Machine-learning estimates, not calculations

{"compound": "wolframite-type zinc tungstate (010) with a lanthanum(111) overlayer", "method": "surrogate r2SCAN+rVV10", "remark": "this method failed a lab check: a work of adhesion's change between two substrates", "work of separation [J/m2]": 1.84}